Estimated by a model fitted to DFT

With ML-HSE06, we obtain for Br on O's site next to La on Hf's site in monoclinic HfO2 (remark: shallow levels aren't counted) a transition level below conduction band (+2/0) of 4.63 eV.
With estimated HSE06, we obtain for a single P vacancy and Sr at a site normally held by In side by side in zinc-blende InP (remark: shallow levels aren't counted) a distance of the +2/0 level below the conduction band of 0.87 eV.